# Values estimated by a neural network for materials that may not exist

Q: What does ML-r²SCAN with hybrid band edges give for an InGaAs2 channel with an amorphous Ho0.8Mg0.2O1.4 dielectric (remark: a learned potential made the glass; this method failed a lab check; 4f levels left out)?
A: The ΔEc (Ho0.8Mg0.2O1.4 relative to InGaAs2) is 2.52 eV.

Task: estimate the ML-r2SCAN result for La3AlSe6 (Cmc21) (temperature: 300).
Answer: average lattice thermal conductivity κL at 300 K without isotope scattering (Boltzmann transport equation, r2SCAN) 1.86 W/m·K

Task: estimate the ML-r2SCAN result for RbSiTe2 (#42) (T = 300 K).
Answer: κL (isotopically pure) 0.322 W/m·K

Task: estimate the ML-r²SCAN+rVV10 result for amorphous Hf83Fe9Y8 oxide (remark: a learned potential made the glass).
Answer: per-atom formation energy -3.64 eV/atom